ML-r2SCAN+rVV10 gives monolayer ZrNCl on TaSe2 a W_ad (unrelaxed) of 0.23 J/m^2.
ML-r2SCAN+rVV10 gives the ZrN(100)–1L-MoSe2 interface a W_ad (unrelaxed) of 1.13 J/m^2.
ML-r2SCAN+rVV10 gives the CoSi2(111)–1L-HfS2 interface a W_ad (unrelaxed) of 0.40 J/m^2.
ML-r2SCAN+rVV10 predicts that the CoSi2(110)–1L-BiOBr interface has a W_ad (unrelaxed) of 0.29 J/m^2.
ML-r2SCAN+rVV10 predicts that monolayer WSSe (S side down) on Al(111) has a W_ad (unrelaxed) of 0.39 J/m^2.
ML-r2SCAN+rVV10 predicts that monolayer Bi2Te3 on Ag(100) has a W_ad (unrelaxed) of 0.82 J/m^2.
ML-r2SCAN+rVV10 gives the Zn(0001)–1L-ZrS3 interface a W_ad (unrelaxed) of 0.42 J/m^2.
ML-r2SCAN+rVV10 gives the Sn(101)–1L-GaS interface a W_ad (unrelaxed) of 0.27 J/m^2.